{"compound": "AmOBr", "space_group": "P4/nmm", "method": "ML-r2SCAN", "C44 [GPa]": 19.0}
{"compound": "ZrMg3SrN4", "space_group": "Cm", "method": "ML-r2SCAN", "C44 [GPa]": 63.5}
{"compound": "SnZn5Eu6LaSb4As5", "space_group": "C2/m", "method": "ML-r²SCAN+rVV10", "C44 [GPa]": 36.7}
{"compound": "Zn14In7Pd9", "space_group": "P1", "method": "ML-r2SCAN", "C44 [GPa]": 35.6}
{"compound": "Cr3YBa2O8", "space_group": "P4/mmm", "method": "ML-r²SCAN+U", "C44 [GPa]": 72.4}
{"compound": "FeMg2Ca3H12", "space_group": "P21", "method": "ML-r2SCAN", "C44 [GPa]": 39.0}
{"compound": "Sr3SbO6", "space_group": "R-3", "method": "ML-r2SCAN", "C44 [GPa]": 30.6}
{"compound": "Zr5Al5Co3Si2Rh5", "space_group": "P2", "method": "ML-r2SCAN", "C44 [GPa]": 85.4}